Estimates for ideal, clean interfaces

Compound	Method	Remark	W_sep [J/m2]
hexagonal MoN(10-10)/monoclinic HfTe₃(001) interface	ML-predicted r2SCAN+rVV10	-	1.2
tetragonal AgGaS₂(110)/tetragonal Ba₂HfS₄(110) interface	ML-predicted r2SCAN+rVV10	-	0.53
orthorhombic Zr₃AlN(010)/α-V₃S(110) interface	ML-predicted r2SCAN+rVV10	-	3.43
orthorhombic ScGe₂(010)/bcc Cs(100) interface	ML-predicted r2SCAN+rVV10	-	1.12
P41212 SiO2(100) on Fd-3m Gd2Ti2O7(110)	ML-predicted r2SCAN+rVV10	-	2.04
Ni(111) coating on HfO₂(100) (polar orthorhombic hafnia type)	ML-predicted r2SCAN+rVV10	this method failed a lab check: a work of adhesion's change between two substrates	1.48
SiO₂(100) (P4₁2₁2)/orthorhombic Al₂TiO₅(010) interface	ML-predicted r2SCAN+rVV10	-	1.95
cubic TiC(100)/cubic BP(100) interface	ML-predicted r2SCAN+rVV10	this method failed a lab check: work of separation	3.35
P63/mmc Sr(10-10) on P213 RhSi(110)	ML-predicted r2SCAN+rVV10	-	2.22
hexagonal TaSi₂(10-11)/orthorhombic PbBr₂(001) interface	ML-predicted r2SCAN+rVV10	this method failed a lab check: work of separation	0.76
rhombohedral La₄Ti₃O₁₂(10-14)/cubic LiBr(100) interface	ML-predicted r2SCAN+rVV10	-	0.51
face-centered cubic Au(110)/tetragonal TiAl₃(001) interface	ML-predicted r2SCAN+rVV10	-	3.21